Learned estimates of DFT results for known or invented materials.

Formula; Space group; Method; Result
orthorhombic PtSe2; Fdd2; ML-r2SCAN; optical dielectric constant calculated with r2SCAN 16.2
orthorhombic Li8Sb2Se; Immm; ML-r2SCAN; optical dielectric constant calculated with r2SCAN 6.94
orthorhombic Rb2Pd(CN)4; Imma; ML-HSE06; optical dielectric constant 2.45
orthorhombic SrGa2O4; Pnma; ML-r2SCAN; optical dielectric constant calculated with r2SCAN 4.01
hexagonal K39Te7Au8ClO15; P63mc; ML-HSE06; optical dielectric constant 3.45
monoclinic GdO2; C2/c; ML-HSE06; optical dielectric constant 3.87
La2SnO5; Pna21; ML-r2SCAN and r2SCAN+rVV10; optical dielectric constant 4.17
rhombohedral CrAlO3; R-3c; ML-r2SCAN+U and HSE06; optical dielectric constant 4.07
Ga12Al3BP16; I-43m; ML-r2SCAN; optical dielectric constant calculated with r2SCAN 9.0
orthorhombic Al2GeO5; Pnma; ML-HSE06; optical dielectric constant 2.96
BaGd2(Te3O8)(TeO3)2; C2/c; ML-r2SCAN; optical dielectric constant 4.06
CsKTiSeS2; C2/m; ML-HSE06; optical dielectric constant 4.03
orthorhombic K2CdAu4S4; Ibam; ML-HSE06; optical dielectric constant 5.04
rhombohedral YAlSe3; R3m; ML-r2SCAN; optical dielectric constant calculated with r2SCAN 6.02
monoclinic ScTa3O9; C2/c; ML-HSE06; optical dielectric constant 3.21
tetragonal Ti3SiO6; P4/nmm; ML-HSE06, on the structure from r2SCAN+U; optical dielectric constant 5.26
orthorhombic Ba2Ga2O5; Pbca; ML-HSE06; optical dielectric constant 3.31
cubic Ba6GeO8; Fm-3m; ML-r2SCAN; optical dielectric constant 3.78
triclinic RuGe4P4; P1; ML-r2SCAN; optical dielectric constant 15.4
orthorhombic NaCrSnO4; Pmc21; ML-r2SCANh; optical dielectric constant 3.82
Rb2NaTbBr6; P21212; ML-r2SCAN and r2SCAN+rVV10; optical dielectric constant 2.85
orthorhombic SmAgTe2; Pnma; ML-r2SCAN; optical dielectric constant calculated with r2SCAN 9.7
monoclinic Be2HgTe3; Cc; ML-r2SCAN and r2SCAN+rVV10; optical dielectric constant 8.5
monoclinic Bi3SbTe6; P21/m; ML-HSE06; optical dielectric constant 19.2